Rough figures, taken from calculations and perturbed at random.

When the boron-hydrogen pair (B$_{\mathrm{Be}}$–H$_{\mathrm{i}}$) in wurtzite BeO (remark: B_Be–H_i(-4) may not be converged) is treated with approximate HSE, the (4−/2−) thermodynamic transition level above the valence band edge is about 8.5 eV.
The predicted (4−/2−) thermodynamic transition level above the valence band edge for the silicon-tantalum pair (Si$_{\mathrm{Hf}}$–Ta$_{\mathrm{Hf}}$) in HfO$_4$Zr (Pc, ordered alloy) (remark: some electrons of Si_Hf–Ta_Hf(-2) may be the host's own; some electrons of Si_Hf–Ta_Hf(-4) may be the host's own; Si_Hf–Ta_Hf(-4) may not be converged), using approximate PBE0, is 5.43 eV.
Turning to the aluminum-nitrogen pair (Al$_{\mathrm{Ge}}$–N$_{\mathrm{O}}$) in rutile GeO$_2$ (P4$_2$/mnm) (remark: Al_Ge–N_O(+3) has rearranged away from the named sites), the approximate PBE0 (−/3+) thermodynamic transition level above the valence band edge amounts to about 1.4 eV.
Approximate r²SCAN (0/+) thermodynamic transition level above the valence band edge for the gallium-hydrogen pair (Ga$_{\mathrm{As}}$–H$_{\mathrm{i}}$) in AsGa: 0.19 eV.
The approximate HSE (2−/−) thermodynamic transition level above the valence band edge for the nitrogen-yttrium pair (N$_{\mathrm{O}}$–Y$_{\mathrm{Hf}}$) in HfO$_4$Si (I4$_1$/amd) is 3.1 eV.
For the (+/2+) thermodynamic transition level above the valence band edge for the nitrogen-silicon pair (N$_{\mathrm{O}}$–Si$_{\mathrm{Y}}$) in cubic O$_3$Y$_2$, the approximate HSE value is 2.60 eV.
The predicted (2−/−) thermodynamic transition level above the valence band edge for an indium-vacancy complex (In$_{\mathrm{Ge}}$–V$_{\mathrm{Ge}}$) in Ge, using approximate r²SCAN, is 0.42 eV.
If you need the (0/+) thermodynamic transition level above the valence band edge for Ga vacancy in wurtzite GaN (P63mc), approximate r²SCAN gives 0.00 eV.
When the titanium-yttrium pair (Ti$_{\mathrm{Hf}}$–Y$_{\mathrm{Zr}}$) in HfO$_4$Zr (Pc, ordered alloy) is treated with approximate r²SCAN, the (−/0) thermodynamic transition level above the valence band edge is 0.08 eV.
Modelling substitutional tantalum on the hafnium site (Ta$_{\mathrm{Hf}}$) in ferroelectric orthorhombic HfO$_2$ with approximate HSE, one finds that the (0/+) thermodynamic transition level above the valence band edge is about 4.54 eV.
With approximate HSE, the (2−/−) thermodynamic transition level above the valence band edge for the beryllium-beryllium pair (Be$_{\mathrm{B}}$–Be$_{\mathrm{B}}$) in BN (F-43m) is about 1.66 eV.
In approximate HSE, the (2−/−) thermodynamic transition level above the valence band edge associated with the indium-lithium pair (In$_{\mathrm{Ga}}$–Li$_{\mathrm{Ga}}$) in GaN is about 1.37 eV.
Evaluating the (−/+) thermodynamic transition level above the valence band edge for the vacancy-hydrogen pair (V$_{\mathrm{Sr}}$–H$_{\mathrm{i}}$) in tetragonal O$_3$SrTi (remark: sensitive to the host's soft mode; the perfect host can distort, which the reference lacks; the host may rearrange around v_Sr–H_i(+1)) with approximate HSE gives about -0.26 eV.
At the approximate HSE level, the (0/+) thermodynamic transition level above the valence band edge for the vacancy-hydrogen pair (V$_{\mathrm{Al}}$–H$_{\mathrm{i}}$) in α-Al$_2$O$_3$ (R-3c) (remark: the host may rearrange around v_Al–H_i(+1)) is about 0.83 eV.
The approximate PBE0 number for the (0/+) thermodynamic transition level above the valence band edge of the strontium-yttrium pair (Sr$_{\mathrm{Hf}}$–Y$_{\mathrm{Hf}}$) in ferroelectric orthorhombic HfO$_2$ (remark: the host may rearrange around Sr_Hf–Y_Hf(+1)) is about 1.19 eV.
Approximate PBE0 (0/+) thermodynamic transition level above the valence band edge for a vacancy of Si next to interstitial H in alpha-quartz SiO2 (P3221): 2.9 eV.
Method: approximate HSE; property: (0/2+) thermodynamic transition level above the valence band edge; structure: the carbon-zirconium pair (C$_{\mathrm{O}}$–Zr$_{\mathrm{In}}$) in bixbyite In$_2$O$_3$ (Ia-3) (remark: C_O–Zr_In(+2) has rearranged away from the named sites); value: about 2.91 eV.
Here the (−/0) thermodynamic transition level above the valence band edge for the bismuth-carbon pair (Bi$_{\mathrm{Ge}}$–C$_{\mathrm{Ge}}$) in Ge is given by approximate HSE as 0.42 eV.
